A fitted model's guesses for real and hypothetical materials.

Formula, Symmetry, Functional, Predicted bandgap [eV]
calcite-type NiCO3, -, ML-GW (G0W0@r²SCAN), 5.38
Al4Ga4SiNiP6Se8, R3m, ML-HSE06, 1.04
V3P2N10H2, P21, ML-HSE06, 1.55
TaMg2O4, P1, ML-HSE06, 1.63
Ga2Sr2O5, Ima2, ML-GW (G0W0@r²SCAN), 4.21
NiRhPt2, Pmmm, ML-HSE06, 0.00
Sn15TcGe31Si16O, P1, ML-HSE06, 0.46
Zn21K2Se22, R3, ML-HSE06, 2.21